According to ML-r2SCAN+rVV10, KLuS2(10-11) grown on InAs(110) (remark: this method failed a lab check) has a work of separation per unit area of 0.5 J/m².

According to ML-DFT-HSE06, the neutral O vacancy in BaMoO4 (barium molybdate) [#88] (O-rich limit) has a formation energy E_f of 5.2 eV.

At the ML-DFT-r2SCAN level, amorphous Zn58Al42 oxide (remark: a learned potential made the glass) shows a static relative permittivity of 10.

According to ML-r2SCAN+rVV10 with HSE06 band edges, the Ba3In2O6(001)/rhombohedral ScSe(0001) interface has a valence band offset of the film with respect to the substrate of -1.8 eV.

According to ML-DFT-r2SCAN, Zr7Zn [#123] has a plasma frequency of 3.4 eV.

According to ML-r2SCAN+rVV10, Cs4Li3Np4CuBi9S3 [P-1] has a predicted VBM–CBM gap of 0.0 eV.

At the ML-DFT-r2SCAN level, Ca3Y2Cu2PtO10 [#12] shows an electron effective mass m* of 14 m_e.

At the ML-r2SCAN+rVV10 level, a-Si0.54Al0.34Mg0.12O1.71 (remark: a learned potential made the glass) shows an energy of formation from the elements of -3.0 eV atom⁻¹.

According to ML-DFT-r2SCAN, Co33Cr34Fe13Nb20 amorphous alloy (remark: a learned potential made the glass; the modulus is about 15% above a fully relaxed glass's) has a tensile modulus of 135 GPa.

According to ML-r2SCAN+rVV10, a Cd(0001)/Ti-terminated Ti2SC(0001) stack (remark: this method failed a lab check) has an interface separation energy of 2.9 J/m².

At the ML-r2SCAN+U level, AsV2MoO6 [#146] (at 300 kelvin) shows a lattice contribution to thermal conductivity in the isotopically pure limit of 7 W m-1 K-1.

At the ML-DFT-r2SCAN level, Pr7V8MoO32 [#5] shows a G of 44 GPa.

At the ML-DFT-r2SCAN level, the (0 1 0) facet of Sr2VSbO6 [#36] (from the bulk band edges) shows an IP of 5.7 eV.

At the ML-DFT-r2SCAN level, Lu6Ge4O17 [#13] shows a high-frequency dielectric constant of 3.4.

At the ML-r2SCAN with HSE06's shift level, a-Ge32Sb8Te60 (remark: a learned potential made the glass; this method failed a lab check) shows a predicted optical gap E_opt from Tauc extrapolation of 0.4 eV.

According to ML-DFT-r2SCAN, Sc2V4Co3C3 [#15] has a predicted VBM–CBM gap of 0.0 eV.

According to ML-DFT-r2SCAN, the (0 0 1) facet of Ca4Fe7HfO16 [#26] has a specific surface energy of 1.2 J/m².

At the ML-r2SCAN with HSE06 band edges level, the O vacancy in Lu3GaO6 [#148] (remark: further charges may be stable) shows a trap level Et − Ev (0/+) of 3.5 eV.

According to an ML model of a dielectric-dependent hybrid+SOC, the β-(Al0.125Ga0.875)2O3/β-Al0.75In0.5Ga0.75O3 interface on β-Al1.5Ga0.5O3(001) (remark: this method failed a lab check) has a valence band offset of the first layer with respect to the second layer of -0.2 eV.

At the ML-r2SCAN with HSE06 band edges level, ErH2/SiGe(001) (remark: this method failed a lab check; 4f levels left out) shows an electron barrier height of 0.3 eV.

According to ML-RPBE, the (0 0 1) facet of SrAg5Sn2 [#71] has a H adsorption energy (RPBE) of 0.1 eV.

According to ML-r2SCAN+rVV10, Fr2Ce2S5 [#64] has a formation enthalpy of -1.9 eV atom⁻¹.

According to ML-r2SCAN+rVV10 with HSE06 band edges, a Te-on-Bi antisite in BiAl2Te4 [#126] (remark: further charges may be stable) has a trap level Et − Ev (-/0) of 1.0 eV.

At the ML-DFT-r2SCAN level, the (1 1 6) facet of RbAgSn3 [#107] shows a specific surface energy of 0.4 J/m².

According to ML-DFT-HSE06, the Be vacancy in Mg7Be16N15 [#2] (remark: further charges may be stable) has a trap level Et − Ev (-/0) of 0.4 eV.

At the ML-r2SCAN with HSE06 band edges level, a C-on-Se substitution in BiRuSe [#14] (remark: further charges may be stable) shows a trap level Et − Ev (0/+) of 0.5 eV.

At the ML-DFT-r2SCAN level, a dilute Au dopant in Al (aluminum) [#194] shows an enthalpy of solution from the pure element of -0.4 eV.

At the ML-r2SCAN+rVV10 level, a-Ag4Sb46Se50 (remark: a learned potential made the glass) shows a mass density (ρ) of 5.5 g/cm3.

According to ML-DFT-r2SCAN, the (1 4 1) facet of Ti3SnO8 [#1] has an IP of 7.7 eV.

According to ML-DFT-r2SCAN, CaYPt2Au4 [#38] has a plasma frequency of 4.4 eV.

At the ML-DFT-r2SCAN level, crystalline GaWN2 deposited on ZrO2, interfacial oxygen 7 nm⁻² (remark: a learned potential made the glass; this method failed a lab check) shows a metal gate effective work function of 4.9 eV.

At the ML-r2SCANh level, Rb2CdSiTe2S2 [#42] shows an εs of 8.